These calculated values have been blurred a little, so none is exact

approximate DFT-HSE06 run on zincite (ZnO), Al substitutional on Zn adjacent to a F substitutional on O finished: binding energy of the complex for (Al_Zn-F_O)^{+2} from Al_Zn^{+1} + F_O^{+1} (positive means attraction) = -0.9 eV
approximate DFT-HSE06 run on cubic diamond (C), Be–vacancy pair (remark: Be_C–v_C(-3) may not be converged) finished: binding energy of the complex for (Be_C-V_C)^{-3} from Be_C^{-2} + V_C^{-1} (positive means attraction) = 1.32 eV
approximate DFT-r2SCAN run on orthorhombic Si2N2O [Cmc21], interstitial Ni diffusion, orthorhombic, +1 charge state, unpaired electrons: 1 finished: [0 0 1] migration barrier = 0.14 eV
approximate DFT-HSE06 run on 4H-SiC, P substitutional on C adjacent to a Si vacancy (remark: P_C–v_Si(0) can rearrange into a lower defect; P_C–v_Si can rearrange into a lower defect; v_Si can rearrange into a lower defect) finished: binding energy of the complex for p-type limit, EF = Ev (positive means attraction) = 1.38 eV
approximate DFT-HSE06 run on cubic BN [F-43m], diffusion of the Ga_B-V_B complex, zinc-blende, -3 charge state finished: barrier to long-range migration in three dimensions = 3.43 eV
approximate DFT-HSE06 run on m-HfO2, W substitutional on Hf adjacent to an O vacancy finished: (+2/+3) CTL below the CBM = 2.34 eV
approximate DFT-HSE06 run on c-Si, substitutional C adjacent to a Cl interstitial (remark: the host may rearrange around C_Si–Cl_i(0)) finished: binding energy of the complex for neutral defects (positive means attraction) = 0.52 eV
approximate DFT-r2SCAN run on Ta [Im-3m], Zr migration by the vacancy mechanism, bcc, on Ta's site, paired with a vacancy of Ta finished: barrier to long-range migration in three dimensions = 0.77 eV
approximate DFT-HSE06 run on wurtzite GaN [P63mc], B substitutional on Ga adjacent to a Sn substitutional on Ga finished: binding energy of the complex for neutral defects (positive means attraction) = 0.18 eV
approximate DFT-HSE06 run on beta-Si3N4, Hf substitutional on Si adjacent to a P substitutional on Si finished: binding energy of the complex for p-type limit, EF = Ev (positive means attraction) = 0.25 eV
approximate DFT-HSE06 run on wurtzite AlN [P63mc], Ca substitutional on Al adjacent to a Mg substitutional on Al finished: (0/+1) CTL above the VBM = 0.58 eV
approximate DFT-HSE06 run on rhombohedral LaAlO3, H interstitial adjacent to a H interstitial finished: binding energy of the complex for neutral defects (positive means attraction) = 4.21 eV
approximate DFT-HSE06 run on tetragonal SrTiO3, Sc substitutional on Ti adjacent to a Sc substitutional on Ti (remark: sensitive to the host's soft mode; the perfect host can distort, which the reference lacks) finished: binding energy of the complex for EF = Ev + Eg/2 (positive means attraction) = -0.45 eV
approximate DFT-r2SCAN run on cubic CdTe [F-43m], interstitial Cl diffusion, zinc-blende, -1 charge state finished: barrier to long-range migration in three dimensions = 1.14 eV
approximate DFT-r2SCAN run on rhombohedral Al2O3 [R-3c], interstitial Cu diffusion, corundum, +2 charge state, unpaired electrons: 1 finished: barrier to long-range migration in three dimensions = 1.95 eV
approximate DFT-HSE06 run on alpha-quartz SiO2 [P3221], N on O's site next to N on O's site (remark: the host may rearrange around N_O–N_O(0); N_O–N_O(0) may not be converged) finished: (0/+1) CTL above the VBM = 2.18 eV